Estimates for ideal, clean interfaces

Q: What does ML-r²SCAN+rVV10 give for the Pm-3n Cr₃Si (100)/P6₃/mmc BN (0001) interface (remark: this method failed a lab check: work of separation)?
A: The work of separation is 0.6 J/m^2.

Task: estimate the ML-r²SCAN+rVV10 result for the Pnnm Zr₂Se (100)/I4/mmm Th₂N₂Te (101) interface (remark: this method failed a lab check: work of separation).
Answer: work of separation 0.78 J/m^2

Q: What does ML-r²SCAN+rVV10 give for the I4₁/amd WB (001)/P6/mmm ScB₂ (10-11) interface?
A: The work of separation is 4.25 J/m^2.

Task: estimate the ML-r²SCAN+rVV10 result for I4/mmm Pt2Si(101) on P63mc CdSe(11-20) (remark: this method failed a lab check: work of separation).
Answer: work of separation 1.21 J/m^2

Q: What does ML-r²SCAN+rVV10 give for the Pm-3m YPd₃ (111)/Pm-3m Ti₃InN (100) interface?
A: The work of separation is 2.93 J/m^2.

Q: What does ML-r²SCAN+rVV10 give for the P6₃/mmc Os (10-11)/P6₃/mmc Zr₂N₂S (0001) interface (remark: this method failed a lab check: work of separation)?
A: The work of separation is 2.81 J/m^2.

Q: What does ML-r²SCAN+rVV10 give for the Pm-3m LaPb₃ (100)/R-3m GaGeTe (0001) interface (remark: this method failed a lab check: work of separation)?
A: The work of separation is 0.6 J/m^2.

Q: What does ML-r²SCAN+rVV10 give for Fm-3m Co(110) on Pm-3m MgPd(110)?
A: The work of separation is 2.94 J/m^2.